Properties predicted by machine learning for possibly hypothetical materials (not calculations).

Crystal	Symmetry	Theory	Largest shear thickness coupling k2 [%]
RbS4SiTb	P212121	ML-r2SCAN+rVV10 and r2SCAN	0
Ge6La3N11	P4bm	ML-r²SCAN	2
Sr4BiAsO	I4mm	ML-r2SCAN+rVV10 and r2SCAN	2
O4P2Sr	C2221	ML-r2SCAN+U and HSE06	2
CeFe5O8	F-43m	ML-PBEsol+U	1
Al5CuO8	F-43m	ML-PBEsol+U	0
Ca2O6SbTm	R3	ML-r²SCAN	3
MgHg3Te4	P-43m	ML-r2SCAN+rVV10 and r2SCAN	0
Na5VWS8	P-4	ML-r²SCAN	4
Ba2BiCd2OSb	I4mm	ML-r2SCAN+rVV10 and r2SCAN	1
AsILi6Se5	Cc	ML-r²SCAN	5
Hg5SeTe4	R3m	ML-r2SCAN+rVV10 and r2SCAN	0